Surrogate-model predictions

When P42/mnm RuO2(100) on Fm-3m YB12(110) is calculated with estimated r²SCAN+rVV10, the ideal work of separation (W_sep) is 4.32 J m⁻². We ran estimated r²SCAN+rVV10 on Fm-3m Co(100) on I-42d AgInTe2(110) (remark: this method failed a lab check: work of separation) and found that its ideal work of separation (W_sep) is 1.91 J m⁻². We ran estimated r²SCAN+rVV10 on Al(111) on LiCl(110) (rock salt structure) (remark: this method failed a lab check: a work of adhesion's change between two substrates) and found that its separation work is 0.28 J m⁻². When Tl(0001) on B-ended MoB2(0001) (rhombohedral MoB2 structure) is calculated with estimated r²SCAN+rVV10 (remark: this method has passed no lab check, and failed one on pairs that react), the separation work is 1.53 J m⁻². We ran estimated r²SCAN+rVV10 on PdCoO2(0001) on top of Cu2SnTe3(121) and found that its ideal work of separation (W_sep) is 2.78 J m⁻². When Cd(10-10) on top of CdTe(110) is calculated with estimated r²SCAN+rVV10 (remark: this method failed a lab check: work of separation), the ideal work of separation (W_sep) is 0.52 J m⁻². We ran estimated r²SCAN+rVV10 on IrO2(101) on top of Ca3V2O8(100) (remark: this method failed a lab check: work of separation) and found that its ideal work of separation (W_sep) is 1.07 J m⁻². We ran estimated r²SCAN+rVV10 on Nb2Se(100) on top of TcP3(100) (remark: this method failed a lab check: work of separation) and found that its ideal work of separation (W_sep) is 1.81 J m⁻². We ran estimated r²SCAN+rVV10 on Hf2Ge(101) on top of hexagonal CdS(10-10) (remark: this method failed a lab check: work of separation) and found that its ideal work of separation (W_sep) is 1.58 J m⁻². When DyH2(111) on top of Er(0001) is calculated with estimated r²SCAN+rVV10, the ideal work of separation (W_sep) is 2.13 J m⁻². We ran estimated r²SCAN+rVV10 on NbSe2(0001) on top of SrMg2Sb2(0001) (remark: this method failed a lab check: work of separation) and found that its ideal work of separation (W_sep) is 0.67 J m⁻². We ran estimated r²SCAN+rVV10 on Fm-3m LuS(100) on F-43m ScNiSb(100) (remark: this method failed a lab check: work of separation) and found that its ideal work of separation (W_sep) is 1.46 J m⁻².